These calculated values have been blurred a little, so none is exact

Q: What does approximate HSE06 hybrid DFT give for Cu migration by the interstitial mechanism in ZrO2 (P21/c) (monoclinic, charge +1)?
A: The migration energy in the (1 0 0) plane is 2.15 eV.

Task: estimate the approximate HSE06 hybrid DFT result for Al migration by the interstitial mechanism in HfO2 (Pca21) (polar orthorhombic, charge +3) (remark: 1 of the search's elastic bands or relaxations gave no result, which could hide a lower path).
Answer: migration energy along [0 0 1] 2.1 eV

Task: estimate the approximate r2SCAN meta-GGA result for Al diffusing interstitially in α-quartz SiO2 (3+ charge state).
Answer: migration energy along [0 0 1] 0.09 eV

Q: What does approximate r2SCAN meta-GGA give for Ti-vacancy-assisted migration of Ti-site Cr in C54 TiSi2?
A: The migration energy along [0 1 1] is 3.91 eV.

Task: estimate the approximate r2SCAN meta-GGA result for Cr diffusing interstitially in α-quartz GeO2 (2+ charge state, unpaired electrons: 4).
Answer: migration energy along [0 0 1] 0.07 eV

Task: estimate the approximate r2SCAN meta-GGA result for N diffusing interstitially in rock salt TaC.
Answer: 3D migration energy barrier E_m 1.15 eV

Task: estimate the approximate r2SCAN meta-GGA result for Be migration by the vacancy mechanism in ZnO (P63mc) (wurtzite, on Zn's site, paired with a vacancy of Zn, charge -2).
Answer: 3D migration energy barrier E_m 1.71 eV

Q: What does approximate HSE06 hybrid DFT give for N diffusing interstitially in tetragonal SrTiO3 (1- charge state)?
A: The 3D migration energy barrier E_m is 1.96 eV.